These calculated values have been blurred a little, so none is exact

Compound, Space group, System, Functional, Association energy (positive means attraction) for Ge_C (q = 0) + Cᵢ (q = -1) -> (Ge_C-Cᵢ) (q = -1) [eV]
cubic C, Fd-3m, Ge_C–Cᵢ complex, approximate HSE06, 2.52